Estimates, from a fitted model

For each compound: ML-estimated heat of formation [eV/at.]; ML-estimated thermal conductivity [W/m·K]; ML-estimated bulk modulus [GPa]; ML-estimated melting temperature [kelvins]
Lu2Ni3 = -0.48 19.6 110 1423
Ge2Si = -0.04 50 80 1237
NdCoO2.9551S0.0298 = -2.58 3.95 170 1986
Ir0.2O4Pt2.8 = -0.53 20.9 240 1523
Ta2Mn9Ge5 = -0.27 5.5 140 1515
SmBr = -1.58 1.48 33 1364
monoclinic BiSeCl3F6 [P21/c, #14] = -1.44 0.65 14 355
B1 CeC = -0.48 11.7 90 2218
CsNdF4 = -3.94 1.67 44 1209
Sr3ErFe3CO11 = -2.57 2.48 120 1576
GdI = -1.27 1.43 33 1453
SrNi3 = -0.10 15.8 90 1332
Tm2Ta2As2O13 = -2.80 3.21 130 1772
EuLaO3 = -3.62 3.48 130 2454
Cr6TeS12 = -0.72 3.78 58 1303
CePt13 = -0.21 29.1 240 1954